Formula  Symmetry  Functional  Real refractive index (589 nm)
C9H18N2O3S  #2  ML-r²SCAN shifted to the HSE06 gap  1.63
KNaO4Os  #82  ML-r²SCAN shifted to the HSE06 gap  1.92
Na2BaNpF8  I-4m2  ML-r²SCAN shifted to the HSE06 gap  1.48
Ba2Rb3S6Sc  #12  ML-r²SCAN+rVV10 shifted to the HSE06 gap  2.21
C5MnN2Si6  #36  ML-r²SCAN shifted to the HSE06 gap  2.44
Ag2SnTe2S  Cmc21  ML-r²SCAN+rVV10 shifted to the HSE06 gap  3.19
As4Ca4CdHg  #1  ML-r²SCAN+rVV10 shifted to the HSE06 gap  3.94
Br13K3Rb3Sr3Tl  #2  ML-r²SCAN shifted to the HSE06 gap with spin–orbit coupling  1.72
Al2SSi2Te6Zn3  #62  an ML model of an independent-particle absorption spectrum (r²SCAN+rVV10, shifted to HSE06's gap)  3.25
BaBr4CdEuH4Sr  #2  ML-r²SCAN shifted to the HSE06 gap  1.94
MnS4Sc2  #12  ML-r²SCAN shifted to the HSE06 gap  2.92
Ba2MgP2  #36  ML-r²SCAN+rVV10 shifted to the HSE06 gap  3.30
As2Ru  #96  ML-r²SCAN shifted to the HSE06 gap  5.28
Cl2H14P20  #14  ML-r²SCAN+rVV10 shifted to the HSE06 gap  2.45
GdMnO6Te  #15  ML-r²SCAN+U shifted to the HSE06 gap  2.02
CsAcS2  R-3m  ML-r²SCAN+rVV10 shifted to the HSE06 gap  2.15
AsHLi4  #36  ML-r²SCAN+rVV10 shifted to the HSE06 gap  2.68
C14H20Ni2O2S  #2  ML-r²SCAN+rVV10 shifted to the HSE06 gap  1.89
Mg4O9V2  #165  ML-r²SCAN shifted to the HSE06 gap  2.26
O24Tm10W3  #5  ML-r²SCAN shifted to the HSE06 gap  2.12
RbNaRuSe2  Pmn21  ML-r²SCAN shifted to the HSE06 gap  3.09
Ba2P2Se9Si  #148  ML-r²SCAN+rVV10 shifted to the HSE06 gap  2.85
B2Ca3O6  #15  ML-r²SCAN shifted to the HSE06 gap  1.72
TiH2N4  P1  ML-r²SCAN+rVV10 shifted to the HSE06 gap  2.62